Throughout this document, values are a machine-learned model's estimates of what the named functional would produce, not calculations or measurements. Some random noise has been added.

The bulk-to-interface segregation energy for amorphous Sc0.9Hf0.1O1.55 on Si(001) with the Ta_i defect at the interface (remark: an idealized interface; a learned potential made the glass), according to ML-predicted r2SCAN, is about -0.3 eV.
The short answer is that the ML-predicted r2SCAN segregation energy (minimum dopant energy over interface sites minus its energy within the semiconductor) for an interstitial C atom where Er meets Si(001) (remark: an idealized interface) is -3.0 eV.
[ML-predicted r2SCAN] The segregation energy for Cr at an interstitial site where ZrW2 meets Si(111) (remark: an idealized interface) is -2.00 eV.
Modelling Gd3Si5 on Si(110) with C at a site normally held by Si at the interface (remark: an idealized interface) with ML-predicted r2SCAN, one finds that the segregation energy per atom (most stable interface position minus a position inside the semiconductor) is -1.34 eV.
For the dopant segregation energy (positive if the dopant prefers the semiconductor interior to every interface site) for substitutional P at the Ge(001) face beneath a layer of amorphous TiZrO4 (remark: an idealized interface; a learned potential made the glass), the ML-predicted r2SCAN value is -0.8 eV.
For a system consisting of the Hf5Ge3/Si(110) heterointerface hosting interstitial B (remark: an idealized interface), the ML-predicted r2SCAN best-site segregation energy is -4.3 eV.
Here the solute segregation energy (energy with the dopant at its preferred interface site less that with it in the semiconductor) for WSi2 (MoSi2 type) on Si(001) with Mg occupying one Si site at the interface (remark: an idealized interface) is given by ML-predicted r2SCAN as about -2.4 eV.
The ML-predicted r2SCAN value of the dopant segregation energy (positive if the dopant prefers the semiconductor interior to every interface site) for Mg occupying one Si site where Mg meets Si(001) (remark: an idealized interface) is about -2.6 eV.
With the ML-predicted r2SCAN functional, the segregation energy (final minus initial energy as the dopant leaves the semiconductor interior for the best interface site) for the Be-on-Ge substitution at the interface between LaZn5 (relaxed from COD 2233312) and Ge(001) (remark: an idealized interface) works out to -1.41 eV.
The predicted interfacial segregation energy (energy at the preferred interface site, taking the semiconductor interior as zero) for a single Mg atom replacing Ge in the interfacial region of Ti5Si3/Ge(001) (remark: an idealized interface), using ML-predicted r2SCAN, is -1.8 eV.
The ML-predicted r2SCAN value of the segregation energy (dopant energy at the best interface site minus that inside the semiconductor) for interstitial Hf at the ScNi2Ga/Si(111) interface (remark: an idealized interface) is -2.5 eV.
The table lists the ML-predicted r2SCAN best-site segregation energy (interface minus semiconductor interior) for N substituting for Ge at the plane of contact between Sb and Ge(001) (remark: an idealized interface) as -1.08 eV.
